Estimates for ideal, clean interfaces

Calculations on the AlB2-type YSi2(10-10)/bcc Ta(110) interface with ML-r²SCAN+rVV10 yield an ideal work of separation of 3.82 J/m^2.
With ML-r²SCAN+rVV10, we obtain for I4/mmm ZrH2(101) on Cmcm SrSn(010) an ideal work of separation of 0.87 J/m^2.
With ML-r²SCAN+rVV10, we obtain for Fm-3m ZrB12(111) on R-3m LiRhO2(0001) (remark: this method failed a lab check: work of separation) an ideal work of separation of 0.99 J/m^2.
Calculations on the tetragonal CuAl2(101)/orthorhombic CsO(010) interface with ML-r²SCAN+rVV10 (remark: this method failed a lab check: work of separation) yield an ideal work of separation of 0.79 J/m^2.
Calculations on the tetragonal TaO2(100)/tetragonal TiH2(112) interface with ML-r²SCAN+rVV10 yield an ideal work of separation of 1.37 J/m^2.
Calculations on the hexagonal Ta2GaC(0001)/cubic ZrRh3(111) interface with ML-r²SCAN+rVV10 yield an ideal work of separation of 5.41 J/m^2.
Calculations on the tetragonal Ta2Ni(101)/fcc Co(111) interface with ML-r²SCAN+rVV10 yield an ideal work of separation of 4.56 J/m^2.
Calculations on the orthorhombic RuB2(001)/tetragonal WB(001) interface with ML-r²SCAN+rVV10 yield an ideal work of separation of 3.56 J/m^2.
Calculations on P213 RhSi(110) on Pm-3m Ca3SnO(110) with ML-r²SCAN+rVV10 (remark: this method failed a lab check: work of separation) yield an ideal work of separation of 1.95 J/m^2.
With ML-r²SCAN+rVV10, we obtain for R-3m Ba3Nb2O8(01-12) on P4/nmm LaSF(001) an ideal work of separation of 0.89 J/m^2.
Calculations on P63/mmc PtSb(10-10) on Pm-3m ScPd3(110) with ML-r²SCAN+rVV10 yield an ideal work of separation of 3.08 J/m^2.
Calculations on the bcc W(110)/fcc Pd(111) interface with ML-r²SCAN+rVV10 yield an ideal work of separation of 5.32 J/m^2.
With ML-r²SCAN+rVV10, we obtain for the NiAs-type RhTe(10-10)/cubic TlBr(100) interface (remark: this method failed a lab check: work of separation) an ideal work of separation of 0.27 J/m^2.
With ML-r²SCAN+rVV10, we obtain for the tetragonal Nb3B2(110)/pyrite-type PdSb2(110) interface an ideal work of separation of 3.49 J/m^2.
With ML-r²SCAN+rVV10, we obtain for Zr(0001) on HfN(110) (rock salt structure) (remark: this method has passed no lab check, and failed one on pairs that react) an ideal work of separation of 4.1 J/m^2.
Calculations on Nb(110) on MgWO4(−111) (wolframite structure) with ML-r²SCAN+rVV10 (remark: this method failed a lab check: a work of adhesion's change between two substrates) yield an ideal work of separation of 2.12 J/m^2.